These calculated values have been blurred a little, so none is exact

According to approximate HSE06, the Ga-Sn pair (Ga_In–Sn_In) in bixbyite indium(III) oxide (space group Ia-3, #206) has a binding energy (energy released on pairing) for Fermi energy at mid-gap of 0.34 eV.

According to approximate HSE06, the Cd-S pair (Cd_Ga–S_P) in gallium phosphide has a binding energy (energy released on pairing) for Fermi energy at the conduction band edge of 0.69 eV.

At the approximate HSE06 level, the Ge-Si pair (Ge_Si–Si_C) in 4H-silicon carbide (space group P63mc, #186) (remark: Ge_Si–Si_C(0) can rearrange into a lower defect) shows a binding energy (energy released on pairing) for Fermi energy at the conduction band edge of 0.22 eV.

According to approximate HSE06, the N-Sc pair (N_O–Sc_Hf) in monoclinic hafnia has a binding energy (energy released on pairing) for neutral pair from neutral constituents of 1.59 eV.

At the approximate HSE06 level, the Zn-vacancy pair (Zn_Ga–V_O) in IGZO (space group P2/m, #10) (atomically ordered alloy) shows a binding energy (energy released on pairing) for Fermi energy at mid-gap of 1.06 eV.

According to approximate HSE06, the C-La pair (C_Al–La_Al) in alpha-aluminum oxide has a binding energy (energy released on pairing) for neutral pair from neutral constituents of 1.28 eV.

At the approximate HSE06 level, the Al-vacancy pair (Al_Ti–V_O) in anatase titanium dioxide shows a binding energy (energy released on pairing) for Al_Ti′ + V_O^{••} → (Al_Ti-V_O)^{•} of 0.16 eV.

At the approximate HSE06 level, the C-O pair (C_S–O_S) in 2H-tungsten disulfide (space group P63/mmc, #194) shows a binding energy (energy released on pairing) for C_S′′ + O_S^{×} → (C_S-O_S)′′ of 0.26 eV.

At the approximate HSE06 level, Be on Al's site next to Hf on Al's site in wurtzite AlN (space group P63mc) shows a binding energy (energy released on pairing) for Fermi energy at the conduction band edge of 0.1 eV.

At the approximate HSE06 level, As on Ge's site next to Ga on Ge's site in diamond-cubic Ge (space group Fd-3m) shows a binding energy (energy released on pairing) for Fermi energy at the conduction band edge of 0.45 eV.

According to approximate HSE06, the Zn–vacancy pair (Zn_Si–V_Si) in silicon has a binding energy (energy released on pairing) for Fermi energy at mid-gap of 2.25 eV.

At the approximate HSE06 level, the Ca-La pair (Ca_Zr–La_Zr) in m-zirconium dioxide (remark: the host may rearrange around Ca_Zr–La_Zr(+2); the host may rearrange around Ca_Zr(0); the host may rearrange around La_Zr(+2)) shows a binding energy (energy released on pairing) for Ca_Zr^{×} + La_Zr^{••} → (Ca_Zr-La_Zr)^{••} of 0.97 eV.